Machine-learning estimates, not calculations

P63/mmc Nb2GaC(10-10) on Immm K2PtS2(011); surrogate r2SCAN+rVV10 (remark: this method failed a lab check: work of separation); work of separation (WoS): 0.61 J/m2
PbWO4(101) (scheelite type) with a Cd(0001) overlayer; surrogate r2SCAN+rVV10 (remark: this method failed a lab check: a work of adhesion's change between two substrates); interfacial cleavage energy: 0.43 J/m2
B-terminated Ta2B(001) (CuAl2 type) with a Rh(001) overlayer; surrogate r2SCAN+rVV10 (remark: this method has passed no lab check, and failed one on pairs that react); interfacial cleavage energy: 5.63 J/m2
F-43m GaN(111)A on P-3m1 Tm2O2S(0001); surrogate r2SCAN+rVV10; work of separation (WoS): 2.39 J/m2
Fd-3m ZrW2(111) on Pm-3m HoHg(110); surrogate r2SCAN+rVV10; work of separation (WoS): 3.39 J/m2
P-3m1 NiTe2(0001) on R-3m Ca2AsI(0001); surrogate r2SCAN+rVV10 (remark: this method failed a lab check: work of separation); work of separation (WoS): 0.16 J/m2
F-43m GaAs(100) on P-4m2 Si3Ge(110) [diamond structure (100)]; surrogate r2SCAN+rVV10; work of separation (WoS): 3.2 J/m2
Fm-3m LaBi(100) on Fm-3m NiSi2(111); surrogate r2SCAN+rVV10; work of separation (WoS): 1.36 J/m2
Fdd2 Ag2O3(010) on Fm-3m NaH(100); surrogate r2SCAN+rVV10; work of separation (WoS): 2.56 J/m2
Pm-3m Sc3InN(110) on Pm-3m TiRu(100); surrogate r2SCAN+rVV10; work of separation (WoS): 3.15 J/m2
I4/mcm V5Si3(100) on Pm-3m TmIn3(100); surrogate r2SCAN+rVV10; work of separation (WoS): 3.36 J/m2
Pm-3n Nb3Ge(110) on P42/mnm MoO2(101); surrogate r2SCAN+rVV10; work of separation (WoS): 3.56 J/m2
F-43m BeTe(110) on R-3m CaGa2As2(11-20); surrogate r2SCAN+rVV10; work of separation (WoS): 0.41 J/m2
P-3m1 Er2O2Se(0001) on Cmc21 Rb2S3(110); surrogate r2SCAN+rVV10; work of separation (WoS): 0.34 J/m2
Pm-3m VRh3(110) on C2/m Pt3Si(110); surrogate r2SCAN+rVV10; work of separation (WoS): 4.34 J/m2
P4/mbm Mo3B2(110) on P63/mmc Nb4AlC3(0001); surrogate r2SCAN+rVV10; work of separation (WoS): 5.54 J/m2